Machine-learning estimates, not calculations

surrogate r²SCAN+rVV10 run on Cu (111)/brookite-type TiO2 (001) interface (remark: this method failed a lab check: a work of adhesion's change between two substrates) finished: ideal work of separation (W_sep) = 1.1 J/m²
surrogate r²SCAN+rVV10 run on XeF3 (10-1)/PbS (111) interface finished: separation work = 1.2 J/m²
surrogate r²SCAN+rVV10 run on Na (100)/Ca2Ge (100) interface (remark: this method failed a lab check: work of separation) finished: separation work = 0.6 J/m²
surrogate r²SCAN+rVV10 run on GaP (100)/TlInS2 (10-10) interface finished: separation work = 0.8 J/m²
surrogate r²SCAN+rVV10 run on Fm-3m BaTe(100) on P2/c InNbO4(010) finished: separation work = 1.3 J/m²
surrogate r²SCAN+rVV10 run on F-43m YNiSb(110) on I4/mcm KN3(100) finished: separation work = 1.1 J/m²
surrogate r²SCAN+rVV10 run on Cu3Au(111) on HfSi2(101) (C49 structure) (remark: this method has passed no lab check, and failed one on pairs that react) finished: ideal work of separation (W_sep) = 2.7 J/m²
surrogate r²SCAN+rVV10 run on MgB2 (10-11)/TaRuSb (110) interface (remark: this method failed a lab check: work of separation) finished: separation work = 2.7 J/m²
surrogate r²SCAN+rVV10 run on CaMg2As2 (0001)/RbNdSe2 (0001) interface finished: separation work = 0.3 J/m²
surrogate r²SCAN+rVV10 run on TiH2 (101)/Zr3Te (100) interface finished: separation work = 2 J/m²
surrogate r²SCAN+rVV10 run on SrPd2 (110)/ZnO (11-20) interface (remark: this method failed a lab check: work of separation) finished: separation work = 1.7 J/m²
surrogate r²SCAN+rVV10 run on TiAl (101)/SrSnO3 (001) interface (remark: this method failed a lab check: a work of adhesion's change between two substrates) finished: ideal work of separation (W_sep) = 3.4 J/m²
surrogate r²SCAN+rVV10 run on I4/mmm In(001) on R-3m Ti8C5(01-15) finished: separation work = 2.6 J/m²
surrogate r²SCAN+rVV10 run on TbMg (111)/Si (110) interface (remark: this method failed a lab check: work of separation) finished: separation work = 2.8 J/m²
surrogate r²SCAN+rVV10 run on TmMg (100)/Pd (111) interface finished: separation work = 4.5 J/m²
surrogate r²SCAN+rVV10 run on Ir (110)/Y2BiO2 (101) interface finished: separation work = 2.6 J/m²
surrogate r²SCAN+rVV10 run on PbSe (100)/rhombohedral CuAlO2 (11-20) interface finished: separation work = 0.6 J/m²
surrogate r²SCAN+rVV10 run on Pm-3m LaB6(111) on Immm Li2PdO2(011) (remark: this method failed a lab check: work of separation) finished: separation work = 1 J/m²
surrogate r²SCAN+rVV10 run on P63/mcm Hf5Ge3(0001) on F-43m BeTe(111)B (remark: this method failed a lab check: work of separation) finished: separation work = 1.9 J/m²
surrogate r²SCAN+rVV10 run on Be (0001)/Nb (100) interface finished: separation work = 3.6 J/m²
surrogate r²SCAN+rVV10 run on Cmcm AgCuS(010) on F-43m ZnSe(100) finished: separation work = 0.5 J/m²
surrogate r²SCAN+rVV10 run on Ni3Se2 (10-11)/In4Se3 (010) interface (remark: this method failed a lab check: work of separation) finished: separation work = 0.5 J/m²
surrogate r²SCAN+rVV10 run on P63/mmc MnSb(10-11) on Pm-3m SrTl(110) finished: separation work = 1.6 J/m²
surrogate r²SCAN+rVV10 run on Pt2Ge3 (100)/CdTe (111)B interface (remark: this method failed a lab check: work of separation) finished: separation work = 1.2 J/m²